# Estimates from a network trained on simulations (not simulated directly)

ML-DFT-r2SCAN run on Mg2MoO5 [Cc] finished: shear modulus = 63 GPa
ML-DFT-r2SCAN run on K3HPo [Pm-3m], temperature: 300 finished: mean lattice thermal conductivity with one isotope of each element at 300 K by the Boltzmann equation in r2SCAN = 1.05 W/(m K)
ML-DFT-r2SCAN run on ZrIn12Si6 [P21/m] finished: plasma frequency = 3.23 eV
ML-DFT-HSE06 run on HgAu2SrTe3S [Cm] finished: predicted band gap = 0.00 eV
ML-HSE06 with spin-orbit coupling where it matters, over all directions run on InSb3O9 [C2/c] finished: electron effective mass = 0.29 electron masses
ML-r2SCAN+rVV10 run on amorphous lanthanum calcium oxide (Ca/(La+Ca) = 0.24) (remark: a learned potential made the glass) finished: formation energy = -3.49 eV/atom
ML-r2SCAN+rVV10 with HSE06 band edges run on TiAl (101) bonded to ScPO4 (100) finished: electron barrier = 1.76 eV
ML-DFT-PBEsol run on Mn3N2 [I4/mmm] finished: phonon-limited resistivity at 300 K = 54 μΩ cm
ML-r2SCAN+D3 run on amorphous AsTe (atomic ratio As:Te = 10:90) (remark: a learned potential made the glass) finished: predicted gap without tail states = 0.85 eV
ML-DFT-r2SCAN run on NbIn5Al [P4/mmm] finished: mean linear thermal expansion at 300 K = 16.2 ppm/K
ML-r2SCAN with HSE06's shift run on amorphous Si67Zr33 oxynitride with 22% N (remark: a learned potential made the glass; this method failed a lab check) finished: predicted Tauc gap = 4.26 eV
ML-r2SCAN+rVV10 run on Li2Te(OH)6·2H2O [P21/c] finished: shear modulus = 17.8 GPa